{"compound": "film of NbZn3 on diamond(111)", "method": "ML-r2SCAN with HSE06 band edges", "remark": "this method failed a lab check", "electron injection barrier [eV]": 4.14}
{"compound": "MgGa2SiAs4", "space_group": "I-42m", "system": "Mg-site Cu, under the most favorable growth conditions for the defect", "method": "ML-r2SCAN with HSE06 band edges", "remark": "further charges may be stable", "formation energy for E_F in the middle of the band gap [eV]": 0.28}
{"compound": "Bi2ZnRuO6", "space_group": "P2_1/c", "method": "ML-r2SCAN", "electronic part of the relative permittivity (ε_el)": 8.6}
{"compound": "C10H9BrRu", "space_group": "P2_1/m", "method": "ML-r2SCAN+rVV10", "CBM effective mass [m0]": 3.9}
{"compound": "amorphous Si91B9 oxynitride with 25% N", "method": "ML-r2SCAN", "remark": "a learned potential made the glass", "static relative permittivity": 4.67}
{"compound": "Ba2ScHg3Bi4", "space_group": "P321", "method": "ML-r2SCAN+rVV10", "formation energy [eV per atom]": -0.59}
{"compound": "film of MoNi4 on ZnTe(110)", "method": "ML-r2SCAN", "interfacial energy σ [J/m^2]": 1.25}
{"compound": "LaPdIn", "space_group": "P4/mnc", "method": "ML-r2SCAN", "Drude plasma frequency [eV]": 2.89}
{"compound": "C14H11FN2OS", "space_group": "P-1", "method": "ML-r2SCAN+rVV10", "m_h* [m0]": 9.4}
{"compound": "(001) Ca4SnAs4 surface", "space_group": "P2_12_12_1", "method": "ML-r2SCAN", "nitrogen adsorption energy calculated with the r²SCAN functional [eV]": 0.79}
{"compound": "Ca5Al2Ge3O14", "space_group": "C2/c", "system": "(010) surface, from the bulk band edges", "method": "ML-HSE06", "valence band maximum below the vacuum level [eV]": 6.91}
{"compound": "a-Ge0.16Sb0.2Te0.46S0.18", "method": "ML-r2SCAN+rVV10", "remark": "a learned potential made the glass", "mass per unit volume [g/cc]": 5.13}